Surrogate-model predictions (not simulated directly):

We ran ML-r²SCAN with HSE06 band edges on Ta2B on CdSe(0001) (remark: this method failed a lab check) and found that its n-type Schottky barrier is -0.51 eV.
When Dy2AlCr2F15 (R-3) is calculated with ML-r2SCAN (remark: 4f levels left out), the predicted electronic band gap is 3.45 eV.
When a (110)-oriented ScIr3 surface (P-4m2) is calculated with ML-r2SCAN, the WF is 4.37 eV.
We ran ML-r²SCAN+rVV10 on Fr2KTlBr6 (Fm-3m) and found that its E_form is -1.49 eV per atom.
We ran ML-r²SCAN with hybrid band edges on 4H-SiC covered by amorphous GaO0.33N0.78 (remark: a learned potential made the glass; this method failed a lab check) and found that its electron injection barrier is -1.13 eV.
We ran ML-r²SCAN with HSE06's shift on melt-quenched amorphous B2O3-GeO2-Al2O3 (27.6 mol% GeO2 and 4.3 mol% Al2O3, balance B2O3) (remark: a learned potential made the glass; this method failed a lab check) and found that its predicted Tauc gap is 6.48 eV.
When a (0001)-oriented Mg3AlN3 surface (P-31m) is calculated with ML-r2SCAN, the IP is 3.68 eV.
We ran ML-r²SCAN+rVV10 with HSE06 band edges on F-43m SiC(111)B on P63/mmc BN(0001) and found that its valence-band edge of SiC above that of BN is 1.48 eV.
We ran ML-r2SCAN on the Be3Zr–amorphous ZrO2 interface (remark: a learned potential made the glass; this method failed a lab check) and found that its effective metal work function is 3.75 eV.
When a Ga-for-Al substitution (GaAl) in Al2BiSb (I-42d) is calculated with ML-DD-RSH-CAM (remark: further charges may be stable), the E(0/1-) - E_VBM is 1.34 eV.
We ran ML-r2SCAN on SiO2/HfO2 (amorphous, oxide dipole layer with Po/Pr = 75/25) (remark: a learned potential made the glass; this method failed a lab check; the HfO2 is largely crystalline) and found that its threshold voltage shift ΔVth is -0.804 V.
We ran ML-r²SCAN+U+rVV10 on the (20-1) surface of EuSrCl4 (P2/m) and found that its E_surf is 0.28 J/m².
We ran ML-r²SCAN with HSE06's shift on amorphous Al69Ca31 oxide (remark: a learned potential made the glass; this method failed a lab check) and found that its predicted Tauc gap is 5.47 eV.
We ran ML-r2SCAN on YRe2Si2 (I4/mmm) and found that its room-temperature resistivity is 28.3 μΩ cm.
When the (301) surface of FeRuRh4 (Pmmm) is calculated with ML-r2SCAN, the E_surf is 2.29 J/m².
When a film of Ti(0001) on Sr-terminated SrHfO3(101) (orthorhombic perovskite structure) is calculated with ML-r²SCAN+rVV10 with HSE06 band edges, the n-type Schottky barrier is 1.23 eV.
We ran ML-r²SCAN+rVV10 on LiPdSn2 (R3m) and found that its E_form is -0.41 eV per atom.
When SbBrF2 (Ama2) is calculated with ML-HSEsol, the static dielectric constant ε0 is 13.3.
We ran ML-r2SCAN on Ca3Ag2Sc2O5S2 (I4/mmm) and found that its electron effective mass m* is 0.44 mₑ.
When a (110)-oriented YTiIr surface (P4/nmm) is calculated with ML-r2SCAN, the WF is 3.44 eV.
When niobium dissolved at low concentration in elemental tin (I41/amd) is calculated with ML-r2SCAN, the solution energy referenced to the solute's elemental chemical potential is 1.62 eV.
When BaOsIrB2 (Cccm) is calculated with ML-r2SCAN, the modulus of elasticity in shear is 53 GPa.
When P-3m1 Zr5Te6(10-11)/F-43m BP(110) is calculated with ML-r²SCAN+rVV10 with HSE06 band edges (remark: this method failed a lab check), the n-type Schottky barrier is 1.07 eV.
We ran ML-r²SCAN+rVV10 on ML SnSe2 supported on TiTe2 and found that its unrelaxed work of separation W_sep is 0.25 J/m².
When SiGe(001) contacted by Pt3Si is calculated with ML-r2SCAN, the γ_int is -0.23 J/m².
We ran ML-r²SCAN+rVV10 on AlGaCoF9 (C2/c) and found that its modulus of elasticity in shear is 53 GPa.
We ran ML-HSE06 on CuNiHfO4 (P2/c) and found that its predicted electronic band gap is 2.93 eV.
We ran ML-r2SCAN on Cu5F2Ga (I4/mmm) and found that its bulk modulus K is 120 GPa.
When yttrium(III) fluoride (Fm-3m) is calculated with ML-DD-RSH-CAM with spin-orbit coupling, the predicted electronic band gap is 11.26 eV.
We ran ML-r2SCAN on Ti3Co2C4 (R3m) and found that its E_form is -0.47 eV per atom.
When SrMgMoO4 (P3) is calculated with ML-r²SCAN+U, the predicted electronic band gap is 1.40 eV.
When the Hg self-interstitial (Hg_i) in Hg3ZnS4 (P-43m) is calculated with ML-HSE06 (remark: further charges may be stable), the E(1+/0) - E_VBM is 1.06 eV.